Surrogate-model predictions for possibly hypothetical materials.

Calculations on cubic Sc3TaC [#221] with ML-r²SCAN+rVV10 yield a predicted band-gap energy of 0.00 eV.
Calculations on the interface between Mo8P5 and AlN (0001) with ML-r2SCAN meta-GGA yield an interfacial energy σ of 2.31 J/m^2.
Calculations on a Mg-for-Na substitution in monoclinic KNaAg2Te2 [#12] with ML-DD-RSH-CAM (remark: further charges may be stable) yield a (0/+) charge transition level above the VBM of 1.58 eV.
With ML-r²SCAN+rVV10, we obtain for Ce (001) on a Pt2Si (100) (ThH2 type) substrate (remark: this method failed a lab check) an interface separation energy of 3.63 J/m^2.